ML estimates:

crystal & space group & case & theory & remark & result \\
\hline
non-crystalline SiC$_{1.333}$N$_{1.37}$ (2.755 g/cm3) & - & - & ML-r²SCAN+rVV10 & a learned potential made the glass & ΔE$_f$ -0.34 eV per atom \\
orthorhombic Ge$_2$Ta$_5$W$_4$ (131) & Cmmm, No. 65 & - & ML-DFT (r2SCAN) & - & surface energy σ 2.64 J/m^2 \\
rhombohedral Sb & R$\bar{3}$m, No. 166 & dilute Co impurity & ML-r²SCAN+rVV10 & - & enthalpy of dissolution of the solute from its elemental form 1.56 eV \\
PdGe on Ga2AsSb(001) & - & - & ML-DFT (r2SCAN) & - & specific interfacial energy 0.60 J/m^2 \\
cubic MgPdRhTi & F$\bar{4}$3m, No. 216 & neutral Pd monovacancy ($\mathrm{V_{Pd}}$), Pd-rich & ML-DFT (r2SCAN) & - & formation energy 1.43 eV \\
amorphous Ti50Al26Mg24 oxide & - & - & ML-hybrid DFT (HSE06) & a learned potential made the glass & predicted E$_{gap}$ (incl. tail states) 4.23 eV \\
monoclinic AgHf$_3$Se$_8$Te$_{12}$Ti$_4$ & P2, No. 3 & - & ML-DFT (r2SCAN) & - & enthalpy of formation -0.89 eV per atom \\
Cs2ZnV2O7 & P-421m & (201) surface & ML-r²SCAN+rVV10 & - & ionization potential 5.74 eV \\